These calculated values have been blurred a little, so none is exact

wurtzite GaN, Ca in place of one Ga atom paired with Li at a Ga site
functional: approximate HSE06
-2/-3 ionization level above the VBM: 2.45 eV

ZB InP, single N atom replacing P and the V_P defect on neighbouring sites
functional: approximate HSE06
transition level below conduction band (+3/+1): 0.99 eV

ZnTe in F-43m, 0 state of interstitial Sn atoms, zinc-blende
functional: approximate HSE06
long-range migration barrier (in all three dimensions): 0.11 eV

wurtzite AlN in P63mc, V_N defect adjacent to Zr occupying one Al site
functional: approximate HSE06
+3/+2 ionization level above the VBM: 0.42 eV